Machine-learning estimates, not calculations

With ML-r²SCAN+rVV10, we obtain for the MgB$_{2}$(10$\bar{1}$0) [P6/mmm]/PdSe$_{2}$(001) [Pbca] interface (remark: this method failed a lab check: work of separation) an interfacial work of separation of 1.64 J/m^2.

With ML-r²SCAN+rVV10, we obtain for the Ba$_{2}$ZrO$_{4}$(001) [I4/mmm]/K$_{2}$Te(111) [Fm$\bar{3}$m] interface an interfacial work of separation of 0.31 J/m^2.

Calculations on the PdTe(10$\bar{1}$1) [P6$_{3}$/mmc]/CaMg$_{2}$Bi$_{2}$(0001) [P$\bar{3}$m1] interface with ML-r²SCAN+rVV10 (remark: this method failed a lab check: work of separation) yield an interfacial work of separation of 1.04 J/m^2.

With ML-r²SCAN+rVV10, we obtain for the LaTe(100) [Fm$\bar{3}$m]/ZrS(001) [P4/nmm] interface an interfacial work of separation of 0.77 J/m^2.

Calculations on the NbN(10$\bar{1}$1) [P$\bar{6}$m2]/Co(0001) [P6$_{3}$/mmc] interface with ML-r²SCAN+rVV10 yield an interfacial work of separation of 4.14 J/m^2.

With ML-r²SCAN+rVV10, we obtain for the Pt$_{2}$B(0001) [P6$_{3}$/mmc]/HfO$_{2}$(111) [Fm$\bar{3}$m] interface (remark: this method failed a lab check: work of separation) an interfacial work of separation of 1.19 J/m^2.

With ML-r²SCAN+rVV10, we obtain for Cu$_{3}$Au(111)/Co2Si-structured Ni$_{2}$Si(100) (remark: this method has passed no lab check, and failed one on pairs that react) an interfacial work of separation of 3 J/m^2.

With ML-r²SCAN+rVV10, we obtain for the ZnGeN$_{2}$(100) [Pna2$_{1}$]/HfZrO$_{4}$(101) [P$\bar{1}$] [baddeleyite (-101)] interface an interfacial work of separation of 2.22 J/m^2.